Estimated by a model fitted to DFT

Calculations on Si-vacancy-assisted migration of Si-site Ta in 4H-silicon carbide (P63mc, hexagonal) (singly negative) with ML-predicted DFT-r2SCAN yield a migration barrier of 4.26 eV.